Surrogate-model predictions for real and hypothetical materials (not simulated directly):

With ML-r²SCAN+rVV10, we obtain for LaSiF6 in P-1, triclinic (temp. 300 K) a lattice thermal conductivity of 2.05 W/(m K).

With ML-r²SCAN+rVV10, we obtain for NbSbSe4 in C2/m, monoclinic an interband ε2 (1.25 eV) of 14.3.

With ML-r²SCAN+rVV10, we obtain for a neutral Ge monovacancy in antiperovskite Sr3GeO in Pnma, orthorhombic (Ge-rich conditions) a unrelaxed formation energy of 3.84 eV.

Calculations on Ag2CrTi2O6 in Pmn2_1, orthorhombic with ML-r²SCAN shifted to the HSE06 gap yield a refractive index at long wavelengths of 2.49.

With ML-r2SCAN, we obtain for Zr2Co3CuAl2 in P3m1, trigonal a Debye temperature of 433 K.

With ML-r2SCAN, we obtain for Mg2P2O7 in C2/m, monoclinic an estimated least direct gap slope with log volume of -6.83 eV.

With ML-r2SCAN, we obtain for YNi3Al2 in P6/mmm, hexagonal an interband ε2 (2 eV) of 11.6.

Calculations on RhBi2 in I4/mmm with ML-r²SCAN+rVV10 yield an interband ε2 (0.5 eV) of 41.0.

Calculations on CuZn6Ga in P4/mmm, tetragonal with ML-r2SCAN yield a spin polarisation of current of 17 %.

Calculations on Ca2HfRu3SO9 in P6_3/m, hexagonal with ML-r2SCAN yield a transverse sound speed of 2.52 km/s.

With ML-r2SCAN, we obtain for CsRbCaPoAu2 in Amm2, orthorhombic a net magnetic moment of 0.000 μB per atom.

With ML-r2SCAN, we obtain for Na3SnBr2F6 in C2/m, monoclinic a formation energy with spin-orbit coupling of -2.41 eV/atom.